Formula  Symmetry  Method  Remark  Rate of change of the band gap with pressure [meV/GPa]
In4Si2Rh2Se13  P1  ML-r2SCAN+rVV10  -  -8
Ca2ZnWO6  Fm-3m  ML-r2SCAN meta-GGA  -  -19
Na2SrCdSb2  P-6m2  ML-r2SCAN+rVV10  -  72
Bi2FeIrO6  P1  ML-r2SCAN+U  -  -3
Zn2CaO4  I41/amd  ML-r2SCAN meta-GGA  -  0
AlF3  R3c  ML-r2SCAN meta-GGA  -  110
KLi2PrO3  Pnma  ML-r2SCAN meta-GGA  4f levels left out  32
RaY2O4  Pnma  ML-r2SCAN meta-GGA  -  3
MgMoO4  C2/c  ML-r2SCAN+rVV10  -  -40
BaYAgO2Se  Cmcm  ML-r2SCAN+rVV10  -  45
LiYMo2O8  P2/c  ML-r2SCAN meta-GGA  -  -6
Na3ReHf2(CH)4  P-1  ML-r2SCAN meta-GGA  -  2
AgP3S6  P2/c  ML-r2SCAN+rVV10  -  -81
Cd2SeTe  I-42d  ML-r2SCAN+rVV10  -  53
Ag2MnF8  P-3m1  ML-r2SCAN+U  -  -6
Ba3Al2O4S2  I4/mmm  ML-r2SCAN meta-GGA  -  15
TiTePO3  P-1  ML-r2SCAN+U  -  -35
PbSnF4  P4/nmm  ML-r2SCAN meta-GGA  -  -90
Ni10H8O6  P21  ML-r2SCAN+rVV10  -  -6
Y2ScH3O3  Imm2  ML-r2SCAN+rVV10  -  6
SrLaAgSe3  Pnma  ML-r2SCAN+rVV10  -  -35
NiHf2O6  P21212  ML-r2SCAN+U  -  12
PdZrF6  Fm-3m  ML-r2SCAN meta-GGA  -  -2